compound & space group & case & method & VBM depth below vacuum [eV] \\
\hline
ordered Sn$_{0.9375}$Si$_{0.0625}$Se$_2$ & R$\bar{3}$m & (0001) face & ML-DFT-r2SCAN & 6.14 \\